Approximate values from a learned model.

[an ML model of a dielectric-dependent hybrid+SOC] KₓAg₁₋ₓNbO₃ (x = 0.5)/BiYO₃ interface grown on LaInO₃(001) (remark: this method failed a lab check): electron barrier from the first layer into the second = 1.6 eV
[an ML model of a dielectric-dependent hybrid+SOC] BaZrO₃/YₓBi₁₋ₓScO₃ (x = 0.5) interface grown on KTaO₃(001) (remark: this method failed a lab check): electron barrier from the first layer into the second = 0.3 eV
[an ML model of a dielectric-dependent hybrid+SOC] β-Al0.25Ga1.75O3/β-Al0.5In0.5GaO3 on β-Al1.25In0.25Ga0.5O3(−201) (remark: this method failed a lab check): electron barrier from the first layer into the second = -0.1 eV
[an ML model of a dielectric-dependent hybrid+SOC] PbTiO₃/CaₓPb₁₋ₓSnO₃ (x = 0.5) interface grown on SrTiO₃(001) (remark: this method failed a lab check): electron barrier from the first layer into the second = 0.9 eV
[an ML model of a dielectric-dependent hybrid+SOC] LaAlₓSc₁₋ₓO₃ (x = 0.25)/BiScₓLu₁₋ₓO₃ (x = 0.25) interface grown on SrTi₀.₅Hf₀.₅S₃(001) (remark: this method failed a lab check): electron barrier from the first layer into the second = -1.7 eV
[an ML model of a dielectric-dependent hybrid+SOC] β-AlₓIn₁₋ₓGaO₃ (x = 0.75)/β-AlGaO₃ interface grown on β-AlIn₀.₂₅Ga₀.₇₅O₃(010) (remark: this method failed a lab check): electron barrier from the first layer into the second = 0.6 eV
[an ML model of a dielectric-dependent hybrid+SOC] KTaO₃/NaTaO₃ interface grown on KTaO₃(001) (remark: this method failed a lab check): electron barrier from the first layer into the second = 0.3 eV
[an ML model of a dielectric-dependent hybrid+SOC] CaₓPb₁₋ₓZrO₃ (x = 0.5)/AgTaₓNb₁₋ₓO₃ (x = 0.25) interface grown on LaScO₃(001) (remark: this method failed a lab check): electron barrier from the first layer into the second = -2.3 eV
[an ML model of a dielectric-dependent hybrid+SOC] KNbO₃/BaHfₓSn₁₋ₓO₃ (x = 0.75) interface grown on PbZr₀.₇₅Ti₀.₂₅O₃(001) (remark: this method failed a lab check): electron barrier from the first layer into the second = 3.0 eV
[an ML model of a dielectric-dependent hybrid+SOC] β-Al0.75In0.25GaO3/β-Al0.5In0.25Ga1.25O3 on β-Al0.5Ga1.5O3(010) (remark: this method failed a lab check): electron barrier from the first layer into the second = -0.3 eV
[an ML model of a dielectric-dependent hybrid+SOC] BaₓSr₁₋ₓZrO₃ (x = 0.5)/KTaₓNb₁₋ₓO₃ (x = 0.25) interface grown on Y₀.₅Bi₀.₅LuO₃(001) (remark: this method failed a lab check): electron barrier from the first layer into the second = -2.2 eV
[an ML model of a dielectric-dependent hybrid+SOC] Ba₀.₅Pb₀.₅Hf₀.₅Ti₀.₅O₃/KNbO₃ interface grown on LaScO₃(001) (remark: this method failed a lab check): electron barrier from the first layer into the second = -1.2 eV